According to ML-r2SCAN meta-GGA, intermetallic W<sub>4</sub>V<sub>3</sub>Mo<sub>4</sub> (C2/m) has a bulk modulus of 270 GPa.
According to ML-r2SCAN meta-GGA, intermetallic Ti<sub>11</sub>Al<sub>3</sub>GaRu (P4/mmm) has a bulk modulus of 122 GPa.